# Approximate values from a learned model (not first-principles results)

Q: What does ML-r2SCANh give for ordered HgSe0.25S0.75 (space group C2) (remark: without LO-TO splitting)?
A: The highest phonon wavenumber at q = 0 (without LO–TO splitting) is 326 cm-1.